Surrogate-model predictions for materials that may not exist.

Crystal & Functional & Remark & Schottky barrier to the conduction band [eV] \\
\hline
Pm-3m ThRh3(110) on Pnma Sr2Sn(001) & ML-r2SCAN+rVV10 with HSE06 band edges & this method failed a lab check & 0.52 \\